film of LaOF(100) on tetragonal GeO₂(100)
functional: ML-r2SCAN+rVV10 with HSE06 band edges
valence offset (film less substrate): 2.64 eV

Ba₀.₅Sr₀.₅TiO₃/Ba₀.₅Sr₀.₅ZrO₃ heterojunction, strained to LSAT (001)
functional: an ML model of a dielectric-dependent hybrid + spin-orbit coupling
remark: this method failed a lab check
hole barrier from the first layer into the second: 0.66 eV

CeCu₃Pd₂F₁₈ (Cc, no. 9), 300 K
functional: ML-r2SCAN+U
isotopically pure lattice thermal conductivity: 1.30 W/(m K)

NaMg6GaS8 (Fm-3m), (210) surface, from the bulk band edges
functional: ML-HSE06 hybrid DFT
ionization potential: 6.04 eV

SnTa on amorphous ZrO₂, with 2 O/nm² at the interface
functional: ML-r2SCAN meta-GGA
remark: a learned potential made the glass
unrelaxed work of separation: 1.92 J/m²

In₂Cu₁₀Te₁₁Rh₆ (P3̄1m, no. 162)
functional: ML-r2SCAN+rVV10
estimated band gap: 0.00 eV

a-Al₀.₄₉Si₀.₃₉Ti₀.₁₂O₁.₇₅
functional: ML-r2SCAN meta-GGA
remark: a learned potential made the glass
static dielectric constant: 7.03

ordered AgGa₀.₅In₀.₅Te₂ (P1̄, no. 2)
functional: ML-r2SCAN meta-GGA
remark: without LO-TO splitting
highest zone-center phonon: 202 cm-1

TiO₂ (Pbca, no. 61), Cuᵢ center
functional: an ML model of the study of a defect (r2SCAN, against HSE06's band edges, with one trapped carrier's self-interaction removed)
remark: further charges may be stable
defect's formation energy in mid-gap, under the growth that favours it: 0.29 eV

amorphous Zr80Co20 oxynitride with 18% N
functional: ML-r2SCAN with HSE06's shift
remark: a learned potential made the glass; this method failed a lab check
estimated Tauc gap: 3.58 eV

a-Ga₀.₉₃Sn₀.₀₄Zn₀.₀₃O₁.₅
functional: ML-r2SCAN meta-GGA
remark: a learned potential made the glass
static dielectric constant: 11.4

Ge13Te2S18O6 (Fmmm), at 300 K
functional: ML-r2SCAN meta-GGA
isotopically pure lattice thermal conductivity: 1.90 W/(m K)

Pnma K2SO4(001) on Pm-3m SrTiO3(100)
functional: ML-r2SCAN+rVV10
remark: this method failed a lab check
work of separation: 0.70 J/m²

ordered YSb₀.₇₅As₀.₂₅(021) surface (Cmmm, no. 65)
functional: ML-RPBE
adsorption energy of OH by RPBE: -0.50 eV

MgPdPt₁₄(202̄1) surface (P6̄2m, no. 189)
functional: ML-RPBE
adsorption energy of H by RPBE: -0.51 eV

amorphous SiO2/HfO2 with an oxide layer of 75% Ga and 25% In
functional: ML-r2SCAN meta-GGA
remark: a learned potential made the glass; this method failed a lab check; the HfO2 is largely crystalline
threshold shift: 0.047 V